Estimates, from a fitted model

compound | ML-estimated band-gap energy [eV]
CuGaGeO₄ is 2.91
SrH₆I₂O₁₁ is 3.74
Ge2O is 1.33
Nd₃S₆WCl₃ is 2.07
CsLaSnS4 is 2.95
Sn₀.₀₂TePb₀.₉₈ is 0.27
Cu₃Sr₂NaS₅ is 0.80
Zn₂SbC₃ is 1.95
Tl₀.₉Au₀.₁Br is 2.42
SrFeP₂O₆.₄₄S₀.₅₆ is 2.93
CdAl₂Se₃.₄S₀.₆ is 3.11
Al₀.₈Ga₀.₂As₀.₅₆Sb₀.₄₄ is 1.53
In₂MnBaS₅ is 1.98
MoSr₃S₆ is 1.77
Sr₃Sb₂Br₂O₅ [I4/mmm, No. 139] is 3.42
Cu₃Nb₃Sr₂KO₁₃ is 2.11
CoNa₂Se₂O₆ is 3.54
GeS₀.₃₂Se₀.₆₈ is 1.31
Al₀.₀₅Cd₀.₉₅Sb₀.₀₃Te₀.₉₇ is 1.51
GaCu₃Se₃ is 1.21
Mg2In2S3Te2 is 2.32
Cu₁.₀₂Sr₀.₉₈ZnWO₆ is 2.39
ZnSc2Se3.8S0.2 is 1.41
AgErEuS₃ is 2.02